A fitted model's guesses for materials that may not exist (not calculations):

ML-DFT-r2SCAN gives the (100) surface of C8H13NO2 (space group P21) an ionisation energy of 5.41 eV.
ML-r²SCAN+rVV10 predicts that CISOF₅ (201) (space group P1̄) has an ionisation energy of 7.59 eV.
ML-DFT-r2SCAN gives Ca₃SbAs (001) (space group P2/m) an ionisation energy of 3.16 eV.
ML-DFT-r2SCAN predicts that the (100) surface of GeNbO4 (space group I41md) has an ionisation energy of 5.23 eV.
ML-r²SCAN+rVV10 gives the (100) surface of Ba4Fe2Te2Se5 (space group P4/mbm) an ionisation energy of 4.53 eV.
ML-DFT-r2SCAN gives GaMg₂AsC₂N₆ (118) (space group P4̄m2) an ionisation energy of 5.05 eV.
ML-r²SCAN+rVV10 predicts that LiAs₃O₈ (010) (space group Cmmm) has an ionisation energy of 8.40 eV.
ML-DFT-r2SCAN predicts that BiY₃O₆ (101̄) (space group P2₁/c) has an ionisation energy of 4.95 eV.
ML-DFT-r2SCAN gives nickel tantalate (0001) (space group P3̄1m) an ionisation energy of 6.77 eV.
ML-r²SCAN+rVV10 gives Bi₈S₈Br₇Cl (101) (space group Pbam) an ionisation energy of 6.42 eV.
ML-DFT-r2SCAN gives SnZnNa₂Se₄ (100) (space group I4̄) an ionisation energy of 6.01 eV.
ML-DFT-r2SCAN predicts that the (100) surface of MgSiSb2 (space group I-42d) has an ionisation energy of 4.82 eV.
ML-r²SCAN+rVV10 gives ordered As₂Te₂.₅Se₀.₅ (211̄) (space group Cm) an ionisation energy of 4.99 eV.
ML-DFT-r2SCAN gives PdNa₆F₈ (111) (space group Fm3̄m) an ionisation energy of 4.82 eV.
ML-DFT-r2SCAN predicts that CuYF₆ (101̄1) (space group R3̄) has an ionisation energy of 8.79 eV.
ML-DFT-r2SCAN gives dicalcium aluminate (100) (space group Pbam) an ionisation energy of 5.29 eV.
ML-DFT-r2SCAN predicts that the (10-14) surface of AsH9C6N3O3 (space group R-3c) has an ionisation energy of 5.86 eV.
ML-r²SCAN+rVV10 predicts that Al₄GeSb₂Se (100) (space group I4̄2m) has an ionisation energy of 5.07 eV.
ML-r²SCAN+rVV10 predicts that AlRb₆P₃ (100) (space group P2₁/m) has an ionisation energy of 1.63 eV.
ML-DFT-r2SCAN gives pyrochlore-type La₂Zr₂O₇ (111) an ionisation energy of 5.75 eV.
ML-DFT-r2SCAN predicts that Al₂TlP₃ (010) (space group Cc) has an ionisation energy of 5.63 eV.
ML-r²SCAN+rVV10 predicts that cesium lead fluoride (010) (space group Amm2) has an ionisation energy of 5.66 eV.
ML-DFT-r2SCAN gives Ga₂Na₆Sb₂S₃O₈ (110) (space group Imma) an ionisation energy of 4.59 eV.
ML-DFT-r2SCAN gives CaMgTe₂O₆ (001) (space group Pnma) an ionisation energy of 5.71 eV.